Estimated by a model fitted to DFT

ML-r2SCAN+rVV10 gives PrScO<sub>3</sub>(101) (Pnma) grown on Ba<sub>2</sub>CaWO<sub>6</sub>(001) (I4/m) a work of separation of 2.32 J/m².
ML-r2SCAN+rVV10 predicts that LaAsTe(101) (Pnma) grown on CaGa<sub>2</sub>As<sub>2</sub>(11-20) (R-3m) has a work of separation of 0.64 J/m².
ML-r2SCAN+rVV10 predicts that TmMg(100) (Pm-3m) grown on Tb(10-10) (P6<sub>3</sub>/mmc) has a work of separation of 2.29 J/m².
ML-r2SCAN+rVV10 gives ZnWO<sub>4</sub>(010) (P2/c) grown on ThO<sub>2</sub>(111) (Fm-3m) a work of separation of 0.78 J/m².
ML-r2SCAN+rVV10 gives Pnnm RuAs2(001) on R-3m LiRhO2(0001) a work of separation of 1.03 J/m².
ML-r2SCAN+rVV10 gives I4/mmm Pt2Si(112) on Fm-3m Li3Sb(110) (remark: this method failed a lab check: work of separation) a work of separation of 1.85 J/m².
ML-r2SCAN+rVV10 gives TaSi<sub>2</sub>(10-10) (P6<sub>4</sub>22) grown on Au(100) (Fm-3m) a work of separation of 2.96 J/m².
ML-r2SCAN+rVV10 predicts that RbTbSe<sub>2</sub>(10-14) (R-3m) grown on CuGaS<sub>2</sub>(110) (I-42d) has a work of separation of 0.46 J/m².
ML-r2SCAN+rVV10 predicts that Pm-3m FeRh(110) on I-42d CuInTe2(001) (remark: this method failed a lab check: work of separation) has a work of separation of 1.78 J/m².
ML-r2SCAN+rVV10 gives HfSi<sub>2</sub>(010) (Cmcm) grown on TmTl(100) (Pm-3m) a work of separation of 3.65 J/m².
ML-r2SCAN+rVV10 predicts that Ni<sub>3</sub>C(01-12) (R-3c) grown on NbGa<sub>3</sub>(101) (I4/mmm) has a work of separation of 4.07 J/m².
ML-r2SCAN+rVV10 gives Bi<sub>3</sub>Se<sub>4</sub>(0001) (R-3m) grown on BiVO<sub>4</sub>(010) (C2/c) (remark: this method failed a lab check: work of separation) a work of separation of 0.32 J/m².
ML-r2SCAN+rVV10 gives Sn(100) (I4<sub>1</sub>/amd) grown on K<sub>2</sub>MgH<sub>4</sub>(001) (I4/mmm) (remark: this method failed a lab check: work of separation) a work of separation of 0.37 J/m².
ML-r2SCAN+rVV10 predicts that R-3m Bi4Se3(0001) on P63/mmc PdTe(10-10) has a work of separation of 0.41 J/m².
ML-r2SCAN+rVV10 gives MgAl<sub>2</sub>O<sub>4</sub>(100) (Fd-3m) grown on Cs<sub>2</sub>S<sub>3</sub>(010) (Cmc2<sub>1</sub>) a work of separation of 0.84 J/m².
ML-r2SCAN+rVV10 gives the ScB<sub>2</sub>(10−11) (aluminium diboride type)–Ir(111) interface (remark: this method has passed no lab check, and failed one on pairs that react) a work of separation of 4.22 J/m².
ML-r2SCAN+rVV10 predicts that TiAlN<sub>2</sub>(001) (P4/mmm) [rock salt (100)] grown on TmMg(100) (Pm-3m) has a work of separation of 2.29 J/m².
ML-r2SCAN+rVV10 gives Mo<sub>2</sub>B(211) (I4/mcm) grown on TaB<sub>2</sub>(0001) (P6/mmm) a work of separation of 5.69 J/m².
ML-r2SCAN+rVV10 predicts that ZrSi<sub>2</sub>(021) (Cmcm) grown on Xe(100) (Fm-3m) (remark: this method failed a lab check: work of separation) has a work of separation of 0.18 J/m².
ML-r2SCAN+rVV10 gives Pm-3m BaMoO3(110) on Fd-3m SrPd2(111) a work of separation of 1.25 J/m².
ML-r2SCAN+rVV10 predicts that Ni<sub>2</sub>Ge(100) (Pnma) grown on Ba<sub>2</sub>ZnSb<sub>2</sub>(010) (Ibam) (remark: this method failed a lab check: work of separation) has a work of separation of 1.41 J/m².
ML-r2SCAN+rVV10 gives Ni<sub>3</sub>S<sub>2</sub>(10-11) (R32) grown on FeP<sub>2</sub>(101) (Pnnm) (remark: this method failed a lab check: work of separation) a work of separation of 2.25 J/m².
ML-r2SCAN+rVV10 gives Mo<sub>3</sub>Si(111) (Pm-3n) grown on ScVO<sub>4</sub>(100) (I4<sub>1</sub>/amd) (remark: this method failed a lab check: work of separation) a work of separation of 1.76 J/m².
ML-r2SCAN+rVV10 predicts that the BiOCl(001) (matlockite type)–Ce(001) interface (remark: this method failed a lab check: a work of adhesion's change between two substrates) has a work of separation of 1.08 J/m².